Rh2Si [Pnma] | ML-r²SCAN (remark: without LO-TO splitting) | highest Γ-point phonon frequency: 376 cm^-1
Sm2ZrO5 [C2/m] | ML-r2SCAN0 (remark: without LO-TO splitting) | highest Γ-point phonon frequency: 751 cm^-1
Li6NiF8 [Fm-3m] | ML-r2SCAN+U (remark: without LO-TO splitting) | highest Γ-point phonon frequency: 521 cm^-1
V2Cd2O7 [P-1] | ML-r²SCAN (remark: without LO-TO splitting) | highest Γ-point phonon frequency: 939 cm^-1
PtLa2N2 [I4/mmm] | ML-r²SCAN (remark: without LO-TO splitting) | highest Γ-point phonon frequency: 554 cm^-1
BiNa [P212121] | ML-r2SCAN+rVV10 (remark: without LO-TO splitting) | highest Γ-point phonon frequency: 160 cm^-1
SrCu2As2 [I4/mmm] | ML-r²SCAN (remark: without LO-TO splitting) | highest Γ-point phonon frequency: 204 cm^-1
SrV(PO4)2 [P21/m] | ML-r²SCAN (remark: without LO-TO splitting) | highest Γ-point phonon frequency: 1216 cm^-1
Ru2W3O9 [P63/mmc] | ML-r²SCAN (remark: without LO-TO splitting) | highest Γ-point phonon frequency: 782 cm^-1
PuH2CAs2O6 [P4212] | ML-r²SCAN (remark: without LO-TO splitting) | highest Γ-point phonon frequency: 3260 cm^-1
TlOI [Cm] | ML-r2SCAN+rVV10 (remark: without LO-TO splitting) | highest Γ-point phonon frequency: 686 cm^-1
PaNdO4 [P1] | ML-r²SCAN (remark: without LO-TO splitting) | highest Γ-point phonon frequency: 646 cm^-1
BiMn2Sr2AsO [I4mm] | ML-r2SCAN+rVV10 (remark: without LO-TO splitting) | highest Γ-point phonon frequency: 378 cm^-1
CrHfBaTeO9 [P1] | ML-HSE06 (remark: without LO-TO splitting) | highest Γ-point phonon frequency: 908 cm^-1
MgBi2S4 [Immm] | ML-HSEsol (remark: without LO-TO splitting) | highest Γ-point phonon frequency: 322 cm^-1
HYSe2 [P1] | ML-r²SCAN (remark: without LO-TO splitting) | highest Γ-point phonon frequency: 1894 cm^-1
Ga2Tl3F9 [P63/mmc] | ML-r²SCAN (remark: without LO-TO splitting) | highest Γ-point phonon frequency: 579 cm^-1
MoCoTeS6 [P2/m] | ML-r2SCAN+U (remark: without LO-TO splitting) | highest Γ-point phonon frequency: 431 cm^-1
BiTlP2S7 [P21/c] | ML-r2SCAN+rVV10 (remark: without LO-TO splitting) | highest Γ-point phonon frequency: 617 cm^-1
Ga3Al7Sc8N18 [P-1] | ML-r²SCAN (remark: without LO-TO splitting) | highest Γ-point phonon frequency: 793 cm^-1
MoLaO4F [C2/m] | ML-r²SCAN (remark: without LO-TO splitting) | highest Γ-point phonon frequency: 963 cm^-1
AlMn2NiLi2O8 [C2/m] | ML-r2SCAN+U (remark: without LO-TO splitting) | highest Γ-point phonon frequency: 722 cm^-1
InYBa4Te5S [P2/c] | ML-r2SCAN+rVV10 (remark: without LO-TO splitting) | highest Γ-point phonon frequency: 207 cm^-1
SnRb2Te4 [Pnma] | ML-r2SCAN+U (remark: without LO-TO splitting) | highest Γ-point phonon frequency: 202 cm^-1
PdZn2Sr7O11 [P-1] | ML-r²SCAN (remark: without LO-TO splitting) | highest Γ-point phonon frequency: 591 cm^-1
AgLaBaS3 [Cmcm] | ML-r2SCAN+rVV10 (remark: without LO-TO splitting) | highest Γ-point phonon frequency: 272 cm^-1
AlK2P2S7 [C2/m] | ML-r2SCAN+rVV10 (remark: without LO-TO splitting) | highest Γ-point phonon frequency: 642 cm^-1
In3AsTeS2 [Cm] | ML-r2SCAN+rVV10 (remark: without LO-TO splitting) | highest Γ-point phonon frequency: 325 cm^-1
Cr5RbS8 [C2/m] | ML-r²SCAN (remark: without LO-TO splitting) | highest Γ-point phonon frequency: 380 cm^-1
LaAgSe2 [P21/c] | ML-r²SCAN (remark: without LO-TO splitting) | highest Γ-point phonon frequency: 183 cm^-1
Li3Sm3Sb4 [P-43m] | ML-r2SCAN+rVV10 (remark: without LO-TO splitting) | highest Γ-point phonon frequency: 336 cm^-1
ZnMg2CaF8 [Cmmm] | ML-r²SCAN (remark: without LO-TO splitting) | highest Γ-point phonon frequency: 527 cm^-1